formula  method  remark  conduction band discontinuity (barrier for electrons) [eV]
Ge₀.₈Ga₀.₂O₁.₉ on top of GaN  ML-r2SCAN with hybrid band edges  a learned potential made the glass; this method failed a lab check  0.88
amorphous Nb0.6Ta0.4O2.5 on 4H-SiC  ML-r2SCAN with hybrid band edges  a learned potential made the glass; this method failed a lab check  -0.06
Al₀.₈Zr₀.₂O₁.₆ on top of 1L-WSe₂  ML-r2SCAN with hybrid band edges  a learned potential made the glass; this method failed a lab check  1.47
Ba₀.₆Sc₀.₄O₁.₂ on top of 1L-WS₂  ML-r2SCAN with hybrid band edges  a learned potential made the glass; this method failed a lab check  3.15
Sc₀.₅Y₀.₅O₁.₀₉N₀.₂₇ on top of 4H-SiC  ML-r2SCAN with hybrid band edges  a learned potential made the glass; this method failed a lab check  0.12
amorphous P0.8Mg0.2O2.2 on InAlAs2  ML-r2SCAN with hybrid band edges  a learned potential made the glass; this method failed a lab check  3.54
Zr₀.₈Ta₀.₂O₂.₁ on top of 4H-SiC  ML-r2SCAN with hybrid band edges  a learned potential made the glass; this method failed a lab check  0.30
Hf₀.₈In₀.₂O₁.₉ on top of 4H-SiC  ML-r2SCAN with hybrid band edges  a learned potential made the glass; this method failed a lab check  -0.03
La₀.₉Zn₀.₁O₁.₄₅ on top of InP  ML-r2SCAN with hybrid band edges  a learned potential made the glass; this method failed a lab check  2.43
Sr₂Ga₂O₅ on top of 4H-SiC  ML-r2SCAN with hybrid band edges  a learned potential made the glass; this method failed a lab check  -0.37
AlHoPo₃ on top of 1L-WSe₂  ML-r2SCAN with hybrid band edges  a learned potential made the glass; this method failed a lab check; 4f levels left out  1.08
amorphous Si0.8B0.2O1.9 on 4H-SiC  ML-r2SCAN with hybrid band edges  a learned potential made the glass; this method failed a lab check  3.29
Ge₀.₉Au₀.₁O₁.₉₅ on top of 1L-MoS₂  ML-r2SCAN with hybrid band edges  a learned potential made the glass; this method failed a lab check  0.65
P₀.₇La₀.₃O₂.₂ on top of SiGe₃  ML-r2SCAN with hybrid band edges  a learned potential made the glass; this method failed a lab check  4.20
Nb₀.₉Zr₀.₁O₂.₄₅ on top of GaN  ML-r2SCAN with hybrid band edges  a learned potential made the glass; this method failed a lab check  0.80
Si₀.₉Ga₀.₁O₁.₆₇N₀.₁₉ on top of GaN  ML-r2SCAN with hybrid band edges  a learned potential made the glass; this method failed a lab check  3.42
Zn₀.₇Al₀.₃O₀.₈₄N₀.₂₁ on top of Si  ML-r2SCAN with hybrid band edges  a learned potential made the glass; this method failed a lab check  -0.27
Ga₀.₇Zr₀.₃O₁.₆₅ on top of Si₃Ge  ML-r2SCAN with hybrid band edges  a learned potential made the glass; this method failed a lab check  0.42
Ta₀.₉Si₀.₁O₂.₄₅ on top of InGaAs₂  ML-r2SCAN with hybrid band edges  a learned potential made the glass; this method failed a lab check  2.05
Zn₀.₆Al₀.₄O₁.₂ on top of 4H-SiC  ML-r2SCAN with hybrid band edges  a learned potential made the glass; this method failed a lab check  -0.80
Ga₀.₇Ho₀.₃O₁.₅ on top of 1L-MoTe₂  ML-r2SCAN with hybrid band edges  a learned potential made the glass; this method failed a lab check; 4f levels left out  0.66
B₀.₇Mg₀.₃O₁.₃₅ on top of 4H-SiC  ML-r2SCAN with hybrid band edges  a learned potential made the glass; this method failed a lab check  2.36
AlN₀.₃₉O₀.₉₁ on top of 4H-SiC  ML-r2SCAN with hybrid band edges  a learned potential made the glass; this method failed a lab check  0.57
Si₀.₆B₀.₄O₁.₈ on top of Ge₇Sn  ML-r2SCAN with hybrid band edges  a learned potential made the glass; this method failed a lab check  4.81
amorphous Sr0.5Zr0.5O0.91N0.39 on 4H-SiC  ML-r2SCAN with hybrid band edges  a learned potential made the glass; this method failed a lab check  -0.06
Ta₀.₇Si₀.₃O₂.₃₅ on top of InGaP₂  ML-r2SCAN with hybrid band edges  a learned potential made the glass; this method failed a lab check  1.39
Si₀.₇In₀.₃O₁.₅₉N₀.₁₈ on top of GaN  ML-r2SCAN with hybrid band edges  a learned potential made the glass; this method failed a lab check  1.17
Ti₀.₃Hf₀.₇O₂ on top of Si  ML-r2SCAN with hybrid band edges  a learned potential made the glass; this method failed a lab check  0.80
Hf₂Ta₂O₉ on top of GaP  ML-r2SCAN with hybrid band edges  a learned potential made the glass; this method failed a lab check  1.03
Nb₀.₅Si₀.₅O₁.₃₇N₀.₅₉ on top of GaN  ML-r2SCAN with hybrid band edges  a learned potential made the glass; this method failed a lab check  0.91
amorphous Ca2La2O5 on InP  ML-r2SCAN with hybrid band edges  a learned potential made the glass; this method failed a lab check  2.29
Hf₀.₉As₀.₁O₂.₀₅ on top of 3C-SiC  ML-r2SCAN with hybrid band edges  a learned potential made the glass; this method failed a lab check  2.21